## hexagonal Mg$_{3}$BN$_{3}$, Mg vacancy hopping, ion charge: 2, path: the easiest
ML-HSE06 on a learned potential's paths results
activation barrier for hopping: 1.03 eV

## orthorhombic AuZrY (Pnma), migration of the Au interstitial, path: the easiest
ML-r2SCAN on a learned potential's paths results
activation barrier for hopping: 0.84 eV

## tetragonal Mg$_{2}$Li$_{3}$NaF$_{8}$ (I4/mmm), migration of the F interstitial, ion charge: -1, path: the easiest
ML-HSE06 on a learned potential's paths results
activation barrier for hopping: 0.09 eV

## rhombohedral TaRa$_{3}$CsO$_{6}$ (R$\bar{3}$c), migration of the O interstitial, ion charge: 2, path: the easiest
ML-HSE06 on a learned potential's paths results
activation barrier for hopping: 0.78 eV

## orthorhombic Ni$_{3}$CuYBa (Cmcm), Cu vacancy hopping, ion charge: 1, path: the easiest
ML-r2SCAN+rVV10 on a learned potential's paths results
activation barrier for hopping: 1.20 eV

## BaY15TmZrAl2O30 (P-1), Al migration by the vacancy mechanism, charge: 3, path: the easiest
ML-HSE06 on a learned potential's paths results
activation barrier for hopping: 2.54 eV

## SmNi2Ge2 (P4/mmm), Ni migration by the vacancy mechanism, path: the easiest
ML-r2SCAN on a learned potential's paths results
activation barrier for hopping: 1.31 eV

## tetragonal Ni$_{2}$Ba$_{3}$O$_{7}$ (I4/mmm), migration of the Ba interstitial, ion charge: 2, path: the easiest
ML-r2SCAN+U on a learned potential's paths results
activation barrier for hopping: 1.11 eV

## cubic MoMn$_{7}$N$_{8}$ (Fm$\bar{3}$m), N vacancy hopping, path: the easiest
ML-r2SCAN on a learned potential's paths results
activation barrier for hopping: 1.78 eV

## Mg2SiO4 (P-3m1), Si migration by the vacancy mechanism, charge: 1, path: the easiest
ML-HSE06 on a learned potential's paths results
activation barrier for hopping: 1.92 eV

## La3Si2O8F (C2/c), La migration by the vacancy mechanism, charge: 3, path: the easiest
ML-HSE06 on a learned potential's paths results
activation barrier for hopping: 2.57 eV

## Sc2Al4Ga4Cu (P4mm), Al migration by the interstitial mechanism, path: the easiest
ML-r2SCAN on a learned potential's paths results
activation barrier for hopping: 0.43 eV

## hexagonal In$_{3}$Y$_{5}$ (P6$_{3}$/mcm), Y vacancy hopping, path: the easiest
ML-r2SCAN on a learned potential's paths results
activation barrier for hopping: 0.79 eV

## orthorhombic ZnSrO$_{2}$ (Pmc2$_{1}$), Sr vacancy hopping, ion charge: 2, path: the easiest
ML-HSE06 on a learned potential's paths results
activation barrier for hopping: 1.13 eV

## tetragonal NiK$_{2}$Ba$_{2}$O$_{2}$Se$_{2}$ (I4/mmm), K vacancy hopping, ion charge: 1, path: the easiest
ML-HSE06 on a learned potential's paths results
activation barrier for hopping: 0.46 eV

## triclinic NbTa$_{2}$O$_{8}$ (P$\bar{1}$), migration of the Nb interstitial, ion charge: 2, path: the easiest
ML-r2SCAN on a learned potential's paths results
activation barrier for hopping: 1.88 eV